Estimates from a network trained on simulations for possibly hypothetical materials (not simulated directly).

Task: estimate the ML-r²SCAN result for orthorhombic Y₃SrPt₄ [Amm2, orthorhombic].
Answer: incompressibility 92 GPa

Q: What does ML-r²SCAN give for orthorhombic Sc₃V₆Te₈ [Pnc2, orthorhombic]?
A: The incompressibility is 58 GPa.

Task: estimate the ML-r²SCAN+rVV10 result for monoclinic Cs₇In₂SnTe₄As₃ [P2₁/c, monoclinic].
Answer: incompressibility 15.0 GPa

Q: What does ML-r²SCAN+rVV10 give for cubic Ca₂CuGa [Fm-3m, cubic]?
A: The incompressibility is 43.4 GPa.